crystal  space group  case  theory  result
orthorhombic BiMgTiS4  Imma  -  ML-r2SCAN  valence-band density-of-states effective mass 3.9 m_0
monoclinic SbMnO3  P2_1/c  -  ML-r²SCAN+U  Young's modulus E 109 GPa
orthorhombic ordered K1.5Rb0.5YNO4  Immm  at T = 300 K  ML-r2SCAN  heat capacity at constant volume (Cv) 2.0 MJ/(m³ K)
orthorhombic Ba2BiInO5  Cmc2_1  -  ML-r²SCAN+rVV10  shear wave velocity 2.2 km/s
monoclinic MgZr4Se8  C2/m  -  ML-r2SCAN  12 component of the elastic stiffness tensor in Voigt notation 24 GPa
hexagonal Sr2AgZn2P3  P6_3/mmc  -  ML-r²SCAN with spin–orbit coupling  hole-band spin splitting 0.0 meV
tetragonal Sr3Mg6Cu7As2Pd7  I-4m2  -  ML-r2SCAN  400–700 nm absorption cross section per volume of a sphere in water in the small-particle limit 24 μm²/μm³
monoclinic Cu2CrTe3  C2/m  -  ML-r²SCAN+rVV10  Fermi-level density of states g(EF) in the presence of SOC 0.35 per eV per atom
monoclinic Al2Ti2C3  C2/m  -  ML-r2SCAN  shear wave velocity 5.9 km/s
monoclinic Li3BC2  C2/m  -  ML-r2SCAN  density of states at the Fermi level 0.14 per eV per atom
As2Te3O11  P-1  at 300 K  ML-r²SCAN+rVV10  heat-capacity-weighted anharmonic phonon linewidth as a percentage of frequency 2.3
monoclinic WFe4  Cm  -  ML-r2SCAN  P-wave velocity VP 5.4 km/s
tetragonal Sr2CuSi2O7  P-42_1m  -  ML-r²SCAN and HSE06  highest piezoelectric harvester figure of merit 0.6 GPa
BaAu2O4  I41/a  -  ML-r2SCAN  zero-point vibrational energy 58 meV/atom
monoclinic CaZn2TeO6  C2/c  -  ML-r2SCAN  phonon free energy at 600 K -49 meV/atom
CoAl5  R-3c  -  ML-r2SCAN  transverse contraction ratio 0.26